Values estimated by a neural network for possibly hypothetical materials:

Q: What does ML-r²SCAN give for ordered Hg0.5Zn0.5Se (space group Pna21, No. 33)?
A: The formation energy per atom is -0.54 eV atom⁻¹.

Task: estimate the ML-r²SCAN result for a dilute Rh impurity in copper.
Answer: solution energy relative to the elemental solute 0.00 eV

Task: estimate the ML-r2SCAN+rVV10 with HSE06 band edges result for Pnma Sb2Se3(100) on P21/c Pb2O3(100).
Answer: valence band offset of Sb2Se3 with respect to Pb2O3 1.00 eV

Task: estimate the ML-r2SCAN+rVV10 result for the (023) surface of RbCuZrTeS2 (space group Cmcm, No. 63).
Answer: work function 3.93 eV

Task: estimate the ML-r2SCAN+rVV10 result for ZnAsTe glass (atomic ratio Zn:As:Te = 10:51:39) (remark: a learned potential made the glass).
Answer: Young's modulus 24.2 GPa

Task: estimate the ML-r2SCAN+rVV10 with HSE06 band edges result for Eu on Cd's site in Cd4TeSe3 (space group Pmm2) (in the growth that favours it most) (remark: further charges may be stable).
Answer: ΔHf (EF = E_VBM + Eg/2) 1.19 eV

Task: estimate the ML-r²SCAN result for Ac2TaNbO8 (space group Pmc21).
Answer: clamped-ion dielectric permittivity ε(∞) 4.32

Task: estimate the ML-HSE06+SOC result for the Si/SiGe (12.5% Ge) interface grown on Si0.4375Ge0.5625(001) (remark: this method failed a lab check).
Answer: conduction band offset of Si0.875Ge0.125 with respect to Si 0.10 eV